Surrogate-model predictions

## bulk 2H-WS2, diffusion of interstitial Ta, 3+ charge state
ML-estimated r²SCAN results
migration barrier: 1.44 eV

## α-quartz GeO2, diffusion of interstitial Fe, neutral charge state
surrogate r²SCAN results
migration barrier: 0.4 eV

## ZnTe, vacancy-assisted diffusion of substitutional Se on Te sites, neutral charge state
ML-predicted r²SCAN results
migration barrier: 2.06 eV

## rock salt ZrN, vacancy-assisted diffusion of substitutional Si on N sites
surrogate r²SCAN results
migration barrier: 4 eV

## bixbyite Sc2O3, vacancy-assisted diffusion of substitutional S on O sites, 2+ charge state
surrogate r²SCAN results
migration barrier: 1.83 eV

## 3C-SiC, vacancy-assisted diffusion of substitutional Ti on C sites, 4- charge state
ML-predicted r²SCAN results
migration barrier: 4.33 eV

## θ-Al2O3, diffusion of interstitial Ru, 2+ charge state
ML-r²SCAN results
migration barrier: 1.24 eV

## tetragonal ZrO2, diffusion of interstitial Pt, 2+ charge state
ML-predicted r²SCAN results
migration barrier: 2.24 eV

## Nb, vacancy-assisted diffusion of substitutional Ge on Nb sites
ML-r²SCAN results
migration barrier: 1.01 eV

## zircon-type ZrSiO4, diffusion of interstitial As, 5+ charge state
ML-estimated HSE06 results
migration barrier: 1.52 eV

## bixbyite In2O3, diffusion of interstitial As, 1- charge state
ML-HSE06 results
migration barrier: 1.32 eV

## hexagonal La2O3, vacancy-assisted diffusion of substitutional Nb on La sites, 2- charge state
surrogate r²SCAN results
migration barrier: 2.37 eV

## fluorite-type CaF2, vacancy-assisted diffusion of substitutional Cl on F sites, 1+ charge state
ML-predicted r²SCAN results
migration barrier: 1.9 eV

## Ag, vacancy-assisted diffusion of substitutional Cu on Ag sites
estimated r²SCAN results
migration barrier: 0.77 eV

## Y3Al5O12 (Ia-3d), Sn migration by the interstitial mechanism, garnet, charge 0
ML-estimated r²SCAN results
migration barrier: 0.66 eV

## Cu, vacancy-assisted diffusion of substitutional Na on Cu sites
ML-r²SCAN results
migration barrier: 0.95 eV

## bulk 2H-MoS2, diffusion of interstitial Ga, 3+ charge state
estimated r²SCAN results
migration barrier: 1.14 eV

## α-quartz SiO2, diffusion of interstitial As, neutral charge state
ML-predicted HSE06 results
migration barrier: 0.68 eV

## Y2O3 (Ia-3), P migration by the interstitial mechanism, bixbyite, charge +5
ML-predicted r²SCAN results
migration barrier: 2.6 eV

## AlAs (F-43m), He migration by the interstitial mechanism, zinc-blende, charge 0
estimated r²SCAN results
migration barrier: 0.85 eV

## MgO, vacancy-assisted diffusion of substitutional Br on O sites, 1+ charge state
estimated r²SCAN results
migration barrier: 4.53 eV

## InP, vacancy-assisted diffusion of substitutional Mn on In sites, 1+ charge state
surrogate HSE06 results
migration barrier: 2.19 eV

## AlN, diffusion of interstitial Ag, 2+ charge state
ML-predicted HSE06 results
migration barrier: 1.01 eV

## CdTe, diffusion of interstitial Zr, 2+ charge state
surrogate r²SCAN results
migration barrier: 1.17 eV